## Cd2(CrO4)(OH)2 (space group C2/c), H vacancy
ML-r2SCAN with HSE06 band edges results
remark: further charges may be stable
E(0/-1) - E_VBM: 1.8 eV

## TlSrTa2O5F3 (space group P21/c), temperature: 300
ML-r2SCAN results
average lattice thermal conductivity κL at room temperature without isotope scattering (Boltzmann transport equation, r2SCAN): 1.0 W/m-K

## TiN (001)/ZnWO4 (010) (wolframite type) interface
ML-r2SCAN+rVV10 with HSE06 band edges results
n-type barrier height: 0.2 eV

## cubic Ag (100) contact on cubic Cu3TaTe4 (100)
ML-r2SCAN+rVV10 with HSE06 band edges results
remark: this method failed a lab check
n-type barrier height: 0.5 eV

## Ca5La5Ge6 (space group Amm2)
ML-r2SCAN results
formation energy: -0.8 eV atom⁻¹

## FeTcO3 (space group P-1)
ML-r2SCAN+U results
formation energy: -1.6 eV atom⁻¹

## Ca3Ni2Zn2P4 (space group P-3m1)
ML-r2SCAN results
bulk modulus B: 85 GPa

## amorphous Si97Al3 oxynitride with 6% N
an ML model of a learned potential results
mass per unit volume: 2.3 g cm⁻³

## SrGa2O4 (space group R3)
ML-r2SCAN results
optical permittivity ε_opt: 3.1

## Cs3TiV2O6 (space group C2/m)
ML-r2SCAN results
formation energy: -2.4 eV atom⁻¹

## Mg2SnRuSbO8 (space group C2)
ML-HSE06 results
estimated band gap Eg: 2.2 eV

## La2CrNiO5 (space group Pnma), (001) surface, from the bulk band edges
ML-HSE06 results
valence band maximum below the vacuum level: 4.7 eV

## ML GaTe supported on As (01-12)
ML-r2SCAN+rVV10 results
unrelaxed work of separation W_sep: 0.3 J/m2

## ScTi2Au (space group Fm-3m), Ti hopping between interstitial positions, path: the easiest
ML-r2SCAN on a learned potential's paths results
activation barrier for hopping: 0.3 eV

## CsCo(HCO2)3 (space group I4/mcm)
ML-r2SCAN+U results
remark: without LO-TO splitting
highest optical phonon frequency at Γ: 2994 cm^-1

## Rb2PtS2 (space group Immm), (011) face, from the bulk band edges
ML-r2SCAN+rVV10 results
valence band maximum below the vacuum level: 2.9 eV